Estimates, from a fitted model

For each compound: ML-estimated band gap [eV]; ML-estimated heat of formation [eV/at.]; ML-estimated modulus of elasticity [GPa]
Be$_{4}$Bi$_{4}$Li$_{2}$Se$_{11}$, 0.98, -0.66, 49
Sr$_{0.95}$Ba$_{0.05}$ZrO$_{3}$, 5.53, -3.67, 220
Al$_{0.45}$Cd$_{0.55}$Sb$_{0.8}$Te$_{0.2}$, 1.29, -0.26, 58
Sn$_{0.75}$W$_{0.25}$S$_{2}$, 1.36, -0.50, 48
KMgCl$_{3}$ (potassium magnesium chloride), 7.95, -2.29, 38
CaH$_{4}$O$_{3}$, 6.72, -1.68, 50
Ga$_{0.3}$In$_{1.7}$Se$_{3}$, 1.92, -0.67, 41
Na$_{2}$SrSi$_{4}$S$_{10}$, 3.64, -1.18, 37